Formula, Theory, Remark, Result
amorphous Ge25Te53Se22, ML-r2SCAN+D3, a learned potential made the glass, estimated gap without tail states 1.08 eV
amorphous (GeO2)0.607(SiO2)0.346(B2O3)0.047, ML-r2SCAN with HSE06's shift, a learned potential made the glass; this method failed a lab check, estimated Tauc gap 5.49 eV